{"compound": "Zr-La-Co compound ZrLa2Co", "space_group": "R-3m, no. 166", "method": "ML-DFT (r2SCAN)", "hyperbolic spectral bandwidth Δ(ħω) [eV]": 0.000}
{"compound": "BaCu2P2", "space_group": "P4/nmm", "method": "ML-DFT (r2SCAN)", "hyperbolic spectral bandwidth Δ(ħω) [eV]": 0.265}
{"compound": "titanium niobium boride (Ti2NbB6)", "space_group": "C222, no. 21", "method": "ML-DFT (r2SCAN)", "hyperbolic spectral bandwidth Δ(ħω) [eV]": 0.000}
{"compound": "TiVCoN", "space_group": "Pmm2", "method": "ML-DFT (r2SCAN)", "hyperbolic spectral bandwidth Δ(ħω) [eV]": 0.000}
{"compound": "strontium ruthenium copper germanide (SrRuCuGe2)", "space_group": "I-4m2, no. 119", "method": "ML-DFT (r2SCAN)", "hyperbolic spectral bandwidth Δ(ħω) [eV]": 0.000}
{"compound": "nickel cobalt silicide (NiCoSi2)", "space_group": "Immm, no. 71", "method": "ML-DFT (r2SCAN)", "hyperbolic spectral bandwidth Δ(ħω) [eV]": 0.000}
{"compound": "Rb6C32Te9", "space_group": "Pmm2, no. 25", "method": "ML-r2SCAN+rVV10", "hyperbolic spectral bandwidth Δ(ħω) [eV]": 0.615}
{"compound": "Ni2PdCu9", "space_group": "P4/mmm", "method": "ML-DFT (r2SCAN)", "hyperbolic spectral bandwidth Δ(ħω) [eV]": 0.000}
{"compound": "BaZr2Ir3", "space_group": "P4/mmm", "method": "ML-DFT (r2SCAN)", "hyperbolic spectral bandwidth Δ(ħω) [eV]": 0.000}
{"compound": "Y3Zr3Ta4Al6Pd14", "space_group": "P-6m2", "method": "ML-DFT (r2SCAN)", "hyperbolic spectral bandwidth Δ(ħω) [eV]": 0.000}
{"compound": "ScV2Zn3Ru2Pt15", "space_group": "R3m, no. 160", "method": "ML-DFT (r2SCAN)", "hyperbolic spectral bandwidth Δ(ħω) [eV]": 0.000}
{"compound": "La3Zn3Cu12Ag2", "space_group": "P63/mmc", "method": "ML-DFT (r2SCAN)", "hyperbolic spectral bandwidth Δ(ħω) [eV]": 0.000}